Surrogate-model predictions

According to ML-r2SCAN+rVV10, Ni3Si(111) (Pm-3m) on a Ti3AlC(100) (Pm-3m) substrate has a work of separation W_sep of 3.76 J m⁻². At the ML-r2SCAN+rVV10 level, Be(10-11) (P63/mmc) on a SrSb2O6(11-20) (P-31m) substrate (remark: this method failed a lab check: work of separation) shows a work of separation W_sep of 3.32 J m⁻². According to ML-r2SCAN+rVV10, P4/mmm MnPt(110) on R32 Ni3S2(10-11) has a work of separation W_sep of 2.19 J m⁻². According to ML-r2SCAN+rVV10, YGe3(010) (Cmcm) on a SrNbO3(010) (Pnma) substrate has a work of separation W_sep of 2.98 J m⁻².